Machine-learning estimates for possibly hypothetical materials:

With ML-DFT-r2SCAN, we obtain for hexagonal ordered Ti₆Al₀.₂₅In₁.₇₅Ag [P-62m] a Poisson coefficient of 0.299.

With ML-DFT-r2SCAN, we obtain for monoclinic Y₂CuGa₃ [Cm] a Poisson coefficient of 0.225.

With ML-r²SCAN+U, we obtain for monoclinic Pt₃Nb(PO₄)₄ [C2] a Poisson coefficient of 0.269.

Calculations on orthorhombic La₄PTe₂S [Immm] with ML-r²SCAN+rVV10 yield a Poisson coefficient of 0.273.